Neural-network predictions for known or invented materials (not calculations)

Crystal; Symmetry; System; Theory; Remark; Result
Cs2AgSbTe4; #164; -; ML-HSEsol; -; total (electronic + ionic) dielectric constant 15.8
Ac3BiSc2S6; #36; -; ML-HSE06; -; predicted energy band gap 1.02 eV
AlFeCo4Ni18 (001) surface; #123; -; ML-r2SCAN; -; electron work function 4.53 eV
BiB2O4F; P32; N on O's site; ML-r2SCAN with HSE06 band edges; further charges may be stable; (0/-) CTL above the VBM 2.03 eV
Dy(C2O4)Cl·4H2O; C2/c; -; ML-r2SCAN+rVV10; -; hole effective mass 9.8 m_e
crystalline TcW on amorphous SiO2; -; -; ML-r2SCAN; "a learned potential made the glass; this method failed a lab check"; effective work function 4.35 eV
Nb3MnZn2C; #44; -; ML-r2SCAN; -; incompressibility 167 GPa
anosovite-type Ta3N5 (001) covered by orthorhombic AlO2H (100); -; -; ML-r2SCAN+rVV10; this method failed a lab check; ideal work of separation 1.07 J m-2
sulfur in copper at 650 K; -; -; ML-r2SCAN; -; intergranular segregation free energy -0.97 eV
Cu2CdSnS4; I-42m; Al on Sn's site; ML-HSE06; further charges may be stable; (0/-) CTL above the VBM 0.06 eV
Ti5SiSb3; #193; Si–Sb antisite pair, charge: 0; ML-r2SCAN; -; swap energy ΔE_swap for two nearby atoms 1.14 eV
AuAlGe; #216; -; ML-r2SCAN; -; incompressibility 102 GPa
a-Al7As19Sb21Te53; -; -; ML-HSE06; a learned potential made the glass; predicted energy gap excluding band tails 1.35 eV
amorphous B66La31W3 oxynitride with 47% N; -; -; ML-r2SCAN+rVV10; a learned potential made the glass; modulus of elasticity in tension 75 GPa
ZrVAg (0001) surface; #147; -; ML-r2SCAN; -; electron work function 3.67 eV
a-Ge34Te41Se25; -; -; ML-r2SCAN+rVV10; a learned potential made the glass; modulus of elasticity in tension 20.5 GPa
Tl (0001)/K2NiF4-type Sr2TiO4 (001) interface; -; -; ML-r2SCAN+rVV10; this method failed a lab check; ideal work of separation 0.56 J m-2
LaAl0.25In0.75O3/Sr0.5Pb0.5Sn0.5Ti0.5O3 on CaHfO3(001); -; -; an ML model of a dielectric-dependent hybrid + spin-orbit coupling; this method failed a lab check; ΔEv (LaAl0.25In0.75O3 relative to Sr0.5Pb0.5Sn0.5Ti0.5O3) -0.47 eV
Ti2AgSn (331) surface; #225; -; ML-r2SCAN; -; electron work function 4.14 eV
MnNbO4; P-1; -; ML-r2SCAN; -; incompressibility 167 GPa
Cu2ZnGeS4 (copper zinc germanium sulfide); #31; (110) face, from the bulk band edges; ML-r2SCAN; -; IP 4.89 eV
C8H8Cl4N4Pt; #64; -; ML-r2SCAN+rVV10; -; hole effective mass 4.9 m_e
amorphous SiO2/HfO2 with a mixed-oxide dipole layer (75% B, 25% C); -; -; ML-r2SCAN; "a learned potential made the glass; this method failed a lab check; the HfO2 is largely crystalline"; Vth change -0.285 V
Ti3W2N6 (001) surface; #139; -; an ML model of the study of adsorption in HSE06 (starting from r2SCAN's structures); -; E_ads of OH (HSE06) -0.62 eV
Y2In2SeS3; #156; -; ML-r2SCAN+rVV10; -; hole effective mass 0.37 m_e
Np2Sc5ZnSb7; P63/mcm; -; ML-r2SCAN+rVV10; -; incompressibility 70 GPa
K2AgBAs2; #2; -; ML-r2SCAN+rVV10; -; shear modulus G 11.3 GPa
EuZn7Ga3SnAu; Pmma; -; ML-r2SCAN; -; incompressibility 76 GPa
CoRh/a-HfSiO4 stack; -; -; ML-r2SCAN; a learned potential made the glass; work of adhesion Wad for rigid separation 1.03 J m-2
β-tungsten; -; dilute Y impurity; ML-r2SCAN; -; heat of solution ΔH_sol from the pure element 2.91 eV
YAlxSc1−xO3 (x = 0.5)/BiGaxSc1−xO3 (x = 0.25) heterojunction, strained to Ba0.5Sr0.5TiO3 (001); -; -; an ML model of a dielectric-dependent hybrid + spin-orbit coupling; this method failed a lab check; ΔEv (YAl0.5Sc0.5O3 relative to BiGa0.25Sc0.75O3) -1.10 eV
Ce2PuO4Te; #123; -; ML-r2SCAN+U; -; Drude plasma frequency 0.69 eV